Estimates for ideal, clean interfaces

Crystal, Theory, Remark, Work of separation [J/m²]
hexagonal CoSn (0001) with a hexagonal TaSi2 (10-11) overlayer, estimated r²SCAN+rVV10, -, 4.1
cubic UO3 (110) with a cubic Cu3TaTe4 (110) overlayer, estimated r²SCAN+rVV10, -, 0.77
hexagonal BaNiO3 (11-20) with a cubic CaO (100) overlayer, estimated r²SCAN+rVV10, -, 0.82
rhombohedral RbPrSe2 (0001) with a tetragonal Dy2O2Te (101) overlayer, estimated r²SCAN+rVV10, -, 0.43
hexagonal MgMoN2 (10-10) with a hexagonal Pt2B (10-10) overlayer, estimated r²SCAN+rVV10, this method failed a lab check: work of separation, 2.5
cubic NbN (100) with a cubic LuIr2 (111) overlayer, estimated r²SCAN+rVV10, -, 3.28
rhombohedral RbLaO2 (10-14) with a rhombohedral NaInS2 (10-14) overlayer, estimated r²SCAN+rVV10, -, 0.89
hexagonal CdBr2 (0001) [4H polytype] with a tetragonal Nb4O5 (201) overlayer, estimated r²SCAN+rVV10, this method failed a lab check: work of separation, 0.45
cubic IrP3 (100) with a tetragonal SmSF (001) overlayer, estimated r²SCAN+rVV10, -, 0.85
rhombohedral NaTlO2 (10-14) with a cubic ThP (100) overlayer, estimated r²SCAN+rVV10, this method failed a lab check: work of separation, 2.89
cubic RbCl (100) with a cubic ScNi2 (110) overlayer, estimated r²SCAN+rVV10, this method failed a lab check: work of separation, 0.64
tetragonal BaAl2Te4 (100) with a hexagonal MoP (10-11) overlayer, estimated r²SCAN+rVV10, this method failed a lab check: work of separation, 1.4